Machine-learning estimates, not calculations

{"formula": "fcc Au(111) deposited on PbFCl-type NdOCl(001)", "xc": "estimated r2SCAN+rVV10", "remark": "this method failed a lab check: work of separation", "work of separation [J/m²]": 0.4}
{"formula": "I4/mmm Hf3Te2(001) on Fm-3m Cu(111)", "xc": "estimated r2SCAN+rVV10", "work of separation [J/m²]": 0.9}
{"formula": "hexagonal YGa₂(101̄1) deposited on tetragonal AlInP₂(100) [zincblende (110)]", "xc": "estimated r2SCAN+rVV10", "remark": "this method failed a lab check: work of separation", "work of separation [J/m²]": 1.5}
{"formula": "pyrochlore Bi₂Ir₂O₇(111) deposited on cubic CuCl(111)A", "xc": "estimated r2SCAN+rVV10", "remark": "this method failed a lab check: work of separation", "work of separation [J/m²]": 0.9}
{"formula": "ferroelectric orthorhombic ZrO₂(100) deposited on rhombohedral InF₃(101̄4)", "xc": "estimated r2SCAN+rVV10", "work of separation [J/m²]": 1.9}
{"formula": "Pm-3m CuAu3(100) on P-62m SrAs(10-10)", "xc": "estimated r2SCAN+rVV10", "remark": "this method failed a lab check: work of separation", "work of separation [J/m²]": 1.9}
{"formula": "orthorhombic PdGe(011) deposited on rhombohedral AgScO₂(011̄2)", "xc": "estimated r2SCAN+rVV10", "remark": "this method failed a lab check: work of separation", "work of separation [J/m²]": 0.9}
{"formula": "cubic MgPd(110) deposited on cubic Ba₃SnO(110)", "xc": "estimated r2SCAN+rVV10", "work of separation [J/m²]": 1}
{"formula": "Re(0001)–ZrO2-ended BaZrO₃(001) interface", "xc": "estimated r2SCAN+rVV10", "remark": "this method failed a lab check: a work of adhesion's change between two substrates", "work of separation [J/m²]": 1.4}
{"formula": "V(110)–N-ended MoN(112̄0) interface", "xc": "estimated r2SCAN+rVV10", "remark": "this method has passed no lab check, and failed one on pairs that react", "work of separation [J/m²]": 4.7}
{"formula": "tetragonal ZrS(001) deposited on orthorhombic Pb₃O₄(100)", "xc": "estimated r2SCAN+rVV10", "remark": "this method failed a lab check: work of separation", "work of separation [J/m²]": 1.3}
{"formula": "fcc Pd(110) deposited on trigonal Tm₂O₂S(0001)", "xc": "estimated r2SCAN+rVV10", "remark": "this method failed a lab check: work of separation", "work of separation [J/m²]": 1.5}
{"formula": "body-centered tetragonal In(110) deposited on cubic OsSi(100)", "xc": "estimated r2SCAN+rVV10", "remark": "this method failed a lab check: work of separation", "work of separation [J/m²]": 2.5}
{"formula": "tetragonal TiAl₃(112) deposited on hexagonal Hf₅Si₃(101̄0)", "xc": "estimated r2SCAN+rVV10", "work of separation [J/m²]": 3.6}
{"formula": "Fm-3m Ca(111) on I4/mmm TiH2(112)", "xc": "estimated r2SCAN+rVV10", "work of separation [J/m²]": 1.4}
{"formula": "tetragonal MgSiAs₂(100) deposited on trigonal MgBe₂N₂(0001)", "xc": "estimated r2SCAN+rVV10", "work of separation [J/m²]": 0.8}